# Surrogate-model predictions for materials that may not exist

Lu2Zr4Ag5Sb4As6 (space group P4/mmm)
functional: ML-DFT-r2SCAN
reflectance at 550 nm: 49.3 %